compound & symmetry & system & functional & migration barrier [eV] \\
\hline
orthorhombic SnLiNaS$_2$ & Cmc2$_1$, #36 & sulfur vacancy hopping, path: the easiest & ML-r²SCAN on a learned potential's paths & 0.68 \\
monoclinic Zr$_2$CaO$_5$ & C2/c, #15 & calcium vacancy hopping, ion charge: 2, path: the easiest & ML-r²SCAN on a learned potential's paths & 2.36 \\